{"formula": "Hf4CN3", "sg": "I4/mmm, No. 139", "xc": "ML-r²SCAN", "bulk modulus B [GPa]": 273}